A fitted model's guesses for real and hypothetical materials:

| Formula | Functional | Remark | Electron barrier from the first layer into the second [eV] |
|---|---|---|---|
| β-Al$_{0.75}$In$_{0.5}$Ga$_{0.75}$O$_3$–β-Al$_{0.5}$Ga$_{1.5}$O$_3$ heterointerface, coherently strained to (010)-oriented β-AlIn$_{0.25}$Ga$_{0.75}$O$_3$ | an ML model of a dielectric-dependent hybrid with spin–orbit coupling | this method failed a lab check | 0.57 |
| β-Al$_{0.5}$In$_{0.5}$GaO$_3$–β-AlIn$_{0.25}$Ga$_{0.75}$O$_3$ heterointerface, coherently strained to (001)-oriented β-Al$_{0.25}$In$_{0.5}$Ga$_{1.25}$O$_3$ | an ML model of a dielectric-dependent hybrid with spin–orbit coupling | this method failed a lab check | 0.44 |